ordered Hg0.5Cd0.5Se in R3m
functional: ML-HSE06+D3
static permittivity: 14.3

W3TiAl2(02-21) slab in R-3m
functional: ML-r2SCAN meta-GGA
work function: 4.23 eV